| Crystal | Space group | Method | Remark | Result |
|---|---|---|---|---|
| A15 W(111) contact on orthorhombic BiVO4(001) | - | ML-r2SCAN+rVV10 with HSE06 band edges | this method failed a lab check | electron barrier 0.44 eV |
| KAu(IO3)4 | #5 | ML-r²SCAN | - | electron effective mass 7.0 electron masses |
| cubic VN(100) contact on cubic CdSe(110) | - | ML-r2SCAN+rVV10 with HSE06 band edges | this method failed a lab check | electron barrier -0.15 eV |
| Nb2Ga12Ge6C | #2 | ML-r²SCAN | - | bulk modulus 82 GPa |
| rhombohedral Bi2GeTe4(0001)/antifluorite K2Te(111) | - | ML-r2SCAN+rVV10 | this method failed a lab check | work of separation 0.22 J/m² |
| W(111)/single-layer InSe | - | ML-r2SCAN+rVV10 with HSE06 band edges | this method failed a lab check | electron barrier 1.03 eV |
| Gd3Y5Zr2Te2O22 | #3 | ML-r2SCANh | - | static dielectric constant 16.8 |
| LaS contact to ZnO(0001) | - | ML-r²SCAN | - | interface energy -1.88 J/m² |